Crystal  Space group  Method  Shear modulus [GPa]
CuV₂O₆  P3̄1m, No. 162  ML-r2SCAN+U  61
Ba2Y4Sc2Al2N3  P4/mmm  ML-r²SCAN  46
Ba₁₅Ce₆Ho₄Si₂₅  Ibam, No. 72  ML-r²SCAN  31
Tb₃Y₉Ga₄Se₆S₁₈  Cmc2₁, No. 36  ML-r2SCAN+rVV10  33